Estimates, from a fitted model

ML-estimated melting point [kelvin]
Co$_{2}$La, 1300
Ba$_{3}$Se, 1300
CsSrI3, 900
YGa2Co (space group Cmcm), 1300
MnSiPd, 1300
Nd$_{6}$Sr$_{3}$Te$_{10}$S$_{6}$, 1500
orthorhombic Pt$_{3}$Li$_{4}$ (space group Immm), 1200
Ti5P3, 2200